Rough figures, taken from calculations and perturbed at random.

For the segregation energy (from the interior of GaN) of interfacial Al occupying Ga or In lattice sites in the In0.25Ga0.75N/GaN(0001) heterostructure (0.71 x 10^14 cm^-2), approximate r2SCAN yields about -0.04 eV.
We consider N on As's site next to Se on As's site in zinc-blende GaAs (F-43m) (remark: the host may rearrange around N_As–Se_As(-1)), for which the approximate HSE06 transition level below conduction band (+1/-1) is about 0.0 eV.
Evaluating the top of the highest hop in which the guest moves for vacancy-assisted diffusion of substitutional Ti on Sn sites in rutile SnO2 (P42/mnm, -4 charge state) with approximate HSE06 gives about 2.0 eV.
Entry for a Σ3(111) molybdenum grain boundary modeled in a 2-fold supercell with an interstitial oxygen impurity at site 3: approximate r2SCAN segregation energy per defect = -2.1 eV.
For migration of the C interstitial in ordered ferroelectric Hf0.5Zr0.5O2 (Pc, +4 charge state), the migration barrier (along [1 0 0]) at the approximate r2SCAN level of theory is 1.39 eV.
In the case of the crystalline ZrAlN2–amorphous ZrO2 interface (remark: a learned potential made the glass), the unrelaxed work of separation from approximate r2SCAN is 3.1 J/m².
The approximate r2SCAN (VASP, unrelaxed, k points: 4, spin orbit: False) prediction for the segregation energy from the bulk of the Sb-doped a-Ni0.50(Si,Ge)0.50/Si0.5Ge0.5 contact (sample 2, dopant on Ge site 4 in plane 3, next to 4 Si) is -0.7 eV.
